Values estimated by a neural network for known or invented materials (not first-principles results)

According to ML-HSE06, monoclinic C5H9NO2PbS [P21] has an estimated bandgap energy of 4.05 eV.

According to ML-HSE06, triclinic MgAg2SnTeSe3 [P1] has an estimated bandgap energy of 1.23 eV.

At the ML-HSE06 level, orthorhombic antimony(III) fluoride [Pnma] shows an estimated bandgap energy of 6.07 eV.

According to ML-HSE06, tetragonal La2NiSe2S2 [I4/mmm] has an estimated bandgap energy of 0.12 eV.

At the ML-HSE06 level, orthorhombic Rb2LiCrS4 [Fddd] shows an estimated bandgap energy of 1.18 eV.

At the ML-HSE06 level, C16H32N8O4PtS4 [P-1] shows an estimated bandgap energy of 3.01 eV.

At the ML model of an optimally tuned hybrid with spin-orbit coupling level, cubic RbGaO2 [Fd-3m] shows an estimated bandgap energy of 6.04 eV.

According to ML-DD-RSH-CAM with spin-orbit coupling, rhombohedral ScTa2ZnBi3O12 [R-3] has an estimated bandgap energy of 4.70 eV.

At the ML-HSE06 level, K2ZrAs2S6 [P-3] shows an estimated bandgap energy of 2.43 eV.

According to ML-HSE06, FrZn2HP2O8 [Cmce] has an estimated bandgap energy of 5.84 eV.

According to ML-HSE06, tetragonal InCrN2 [I-42d] has an estimated bandgap energy of 0.04 eV.

At the ML-HSE06 level, monoclinic Se3H2Hf2O3 [P21/c] shows an estimated bandgap energy of 2.01 eV.

According to ML-HSE06, monoclinic C10H6Cu2N4 [C2/c] has an estimated bandgap energy of 2.60 eV.

According to ML-HSE06, monoclinic CuInSiTe4 [Pc] has an estimated bandgap energy of 1.54 eV.

According to ML-HSE06, orthorhombic Mg3O2S [Pmm2] has an estimated bandgap energy of 3.79 eV.

According to ML-HSE06, monoclinic BaAg2SiSe3S [Cm] has an estimated bandgap energy of 1.42 eV.

At the ML-HSE06 level, monoclinic SnSbPdO6 [P21] shows an estimated bandgap energy of 1.58 eV.

According to ML-DD-RSH-CAM with spin-orbit coupling, triclinic Ga2Si5O13 [P-1] has an estimated bandgap energy of 8.87 eV.

According to ML-HSE06, rhombohedral CaPtTiO6 [R3m] has an estimated bandgap energy of 0.31 eV.

According to ML-HSE06, monoclinic Pa2PdPtBr12 [C2/m] has an estimated bandgap energy of 2.20 eV.

According to ML-DD-r²SCANH with spin-orbit coupling, rhombohedral ZnInPSe [R3m] has an estimated bandgap energy of 1.82 eV.

At the ML-HSE06 level, tetragonal KTlF8 [I-4m2] shows an estimated bandgap energy of 3.55 eV.

According to ML-HSE06, monoclinic InSbSe3 [C2/m] has an estimated bandgap energy of 0.96 eV.

At the ML-HSE06 level, Gd2C2BrCl [Cm] shows an estimated bandgap energy of 0.00 eV.

According to ML-HSE06, monoclinic LiNi2InSeS3 [P2/m] has an estimated bandgap energy of 1.43 eV.

At the ML-HSE06 level, triclinic Ba3MgAl9Te4P7 [P1] shows an estimated bandgap energy of 1.12 eV.

At the ML-DD-r²SCANH with spin-orbit coupling level, monoclinic NaBGe2Se6 [Cc] shows an estimated bandgap energy of 2.86 eV.

According to ML-HSE06, Cu2VS4 [P-42m] has an estimated bandgap energy of 0.00 eV.

According to ML-HSE06, cubic Cs2BaCaH6 [Fm-3m] has an estimated bandgap energy of 3.64 eV.

At the ML-HSE06 level, monoclinic Sr2O3 [P21/m] shows an estimated bandgap energy of 4.54 eV.

According to ML-HSE06, H28C22NClO12F14 [Cm] has an estimated bandgap energy of 4.93 eV.

At the ML-HSE06 level, trigonal NaTlZrCl6 [P-31c] shows an estimated bandgap energy of 3.89 eV.